rhombohedral RbErO2(10-14)/trigonal CaCd2P2(0001) stack by ML-r2SCAN+rVV10 (remark: this method failed a lab check) => work of interfacial separation 0.74 J/m^2
hexagonal Ti2AlN(0001)/monoclinic ZrSe3(001) stack by ML-r2SCAN+rVV10 (remark: this method failed a lab check) => work of interfacial separation 3.30 J/m^2
P-6m2 WN(10-12) on Fm-3m LiF(100) by ML-r2SCAN+rVV10 (remark: this method failed a lab check) => work of interfacial separation 0.71 J/m^2
cubic NiAl(110)/tetragonal CuAlS2(101) stack by ML-r2SCAN+rVV10 (remark: this method failed a lab check) => work of interfacial separation 1.19 J/m^2